Estimates, from a fitted model

Columns: ML-estimated band gap energy [eV]; ML-estimated Young's modulus [GPa]; ML-estimated thermal conductivity [W/(m K)]; ML-estimated low-frequency dielectric constant
Ca₃.₁Gd₀.₉Bi₃, 0.29 60 1.33 21.5
Sn₀.₉₉In₀.₀₁S, 1.1 49.7 1.40 30.5
Ag₂SnHgS₄, 1.4 39.6 0.72 12.0
NaGaSi3Se8, 2.8 35.3 0.86 8.9
VOs₄As₁₂, 0.29 210 4.18 26.1
Cr1.62Tb0.38S3, 0.9 120 1.79 18.2
Al₀.₇₁In₀.₂₉N, 3.8 254 19.8 9.9
Fe0.03O3Pd0.97Sr2, 1.4 155 3.60 12.2